Values estimated by a neural network for materials that may not exist (not simulated directly):

## Ti3Pd5 on GaN(000-1)
ML-r2SCAN with HSE06 band edges results
remark: this method failed a lab check
E_c − E_F at the interface: 0.92 eV

## ZnTiO3 (R-3), (10-14) slab, from the bulk band edges
ML-r²SCAN results
E_vac − E_VBM: 7.53 eV

## NaCeSb2S3 (I4/mmm)
ML-r²SCAN results
estimated band gap E_g: 0.00 eV

## Sc6Mn2Bi (Immm)
ML-GGA-PBEsol results
formation energy from the elements: -0.21 eV/atom

## RbBeVO4 (Pna2_1), carriers: electrons
ML-HSE06 with spin-orbit coupling where it matters, over all directions results
m_e*: 6.5 m₀

## Nb7Ge3 (Pnma), (013) slab
ML-DFT-LDA results
surface energy γ: 2.46 J m-2

## melt-quenched amorphous Si0.53Y0.29Hf0.16Zr0.02OxNy (N/(N+O) = 0.49)
ML-r²SCAN results
remark: a learned potential made the glass
dielectric constant κ (static): 13.9

## melt-quenched amorphous Ta2O5-Ga2O3-PbO (27.6 mol% PbO and 24.1 mol% Ga2O3, balance Ta2O5)
ML-r2SCAN+rVV10 results
remark: a learned potential made the glass
formation energy per atom: -2.60 eV/atom

## MgSnBi6TeO15 (P-1)
ML-r²SCAN results
hole effective mass m_p*: 4.0 m₀

## a-LaScO3/SiGe3 interface
ML-r2SCAN with hybrid band edges results
remark: a learned potential made the glass; this method failed a lab check
conduction band offset (barrier for electrons): 2.50 eV

## bilayer of PdSO3
ML-r2SCAN+rVV10 results
remark: this method failed a lab check
work of separation: 0.309 J m-2

## Ag4Te3Mo3O20 (P212121)
ML-r2SCAN+U+rVV10 results
bulk modulus: 61 GPa

## La2NiCo3Al4 (P-4m2)
ML-r²SCAN results
plasma energy: 2.46 eV

## Ca2TiPbSi2O10 (P-1), Nd_Ca
ML-r2SCAN with HSE06 band edges results
remark: further charges may be stable; 4f levels left out
(0/−1) defect level above the top of the valence band: 3.76 eV

## Zr2Ru2C3 (C2/m)
ML-GGA-PBEsol results
modulus of rigidity: 121 GPa

## Cd(0001) on top of MoSi-terminated Mo3Si(001)
ML-r2SCAN+rVV10 results
remark: this method failed a lab check
work of separation: 2.11 J m-2

## C20H20O6 (P-1)
ML-r2SCAN+rVV10 results
remark: without LO-TO splitting
highest-frequency Γ mode without LO–TO splitting: 3245 cm-1

## YCl2F (Immm)
ML-r2SCAN+U+rVV10 results
formation energy from the elements: -3.18 eV/atom

## melt-quenched amorphous As45S48Se7
an ML model of a learned potential results
mass density (ρ): 3.25 g/cm3

## Li2NpCl6 (P42/mnm)
ML-r²SCAN results
modulus of rigidity: 11.4 GPa

## BaCaLa2O2F6 (C2/c)
ML-r²SCAN results
m_e*: 6.2 m₀

## Pd3P contact to ZnSe(001)
ML-r²SCAN results
interface energy: 0.92 J m-2

## Ba2BiRuO6 (Fm-3m)
ML-r2SCAN and HSE06 results
clamped-ion dielectric permittivity ε(∞): 6.64

## Sc3InSe6 (C2/c)
ML-r²SCAN results
m_e*: 0.67 m₀